Rough figures, taken from calculations and perturbed at random

formula  space group  case  method  result
θ-Al2O3  C2/m  Si on Al's site next to interstitial H  approximate HSE06  (0/2+) level relative to the valence band maximum 3.46 eV
HZO  Pc, no. 7  substitutional Sc impurity at the Hf site neighboring a substitutional W impurity at the Hf site, ordered alloy  approximate HSE06  (+/2+) level relative to the valence band maximum 0.38 eV